Neural-network predictions:

formula	method	remark	result
Al₁₄Ge₅₁Se₃₅ glass	ML-HSE06	a learned potential made the glass	predicted band gap (tail states excluded) 1.9 eV
26.4Ta₂O₅-45SiO₂-20.9Al₂O₃-7.8Sc₂O₃ glass (mol%)	ML-r2SCAN	a learned potential made the glass	predicted bandgap energy with band tails included 3.9 eV